Estimates, from a fitted model

Columns: ML-estimated index n; ML-estimated Debye temperature [kelvins]; ML-estimated fusion temperature [kelvins]; ML-estimated enthalpy of formation [eV/atom]; ML-estimated band-gap energy [eV]
SrSi3GeO9 1.63, 591, 1700, -3.0, 6.59
CrN2 (chromium nitride) 4.33, 1003, 1900, -0.38, 1.01
Na6SrEr2Zn6Se13 2.37, 227, 1300, -1.3, 2.40
(NH4)2Cd2(MoO4)3 1.82, 289, 750, -1.3, 3.53
Pr13Bi3O24 (praseodymium bismuth oxide) 2.21, 338, 2000, -3.2, 3.06
NK4VS3 2.02, 226, 990, -1.2, 2.02
KHgCl3(H2O)2 1.64, 170, 470, -1.1, 4.18
Al0.75La0.25N0.94 (aluminum lanthanum nitride) 2.34, 625, 2200, -1.6, 3.84
Sb2S0.01Se2.99 4.59, 175, 860, -0.26, 1.15
Cs2SeO3 1.66, 165, 950, -1.7, 4.96
Mo4Br2O15 2.10, 261, 720, -1.4, 3.00
AlBr3H12O6 1.58, 268, 470, -1.2, 5.62
Sn0.33Cd0.541Sr0.0645Eu0.0645F2 1.65, 262, 950, -2.6, 4.82
SrEu6Si3B6H2O26 1.84, 502, 1600, -3.1, 3.58
MgSrH4N4O10 [C2/c] 1.60, 323, 620, -1.0, 4.10
Zn0.91Mg0.04Mn0.024Co0.006Fe0.04Ga1.99O4 1.92, 547, 1900, -2.2, 3.89
BaSm2Pt0.92La0.08O5 2.27, 334, 2300, -3.0, 2.83
Sr3Cr2Re3O12 (strontium chromium rhenium oxide) 2.39, 439, 2000, -2.4, 0.89
RbH5SO4 1.47, 273, 540, -1.2, 6.38
K0.8Na0.2B2As2HO9 1.62, 451, 1000, -2.0, 5.24
DySeO3F 1.75, 291, 1300, -2.6, 4.81
CuAl2B4Co6O16 1.91, 593, 1500, -2.1, 2.89
SrAsCO4 1.69, 330, 1000, -2.1, 4.62
F2 1.41, 157, 78, -0.22, 6.13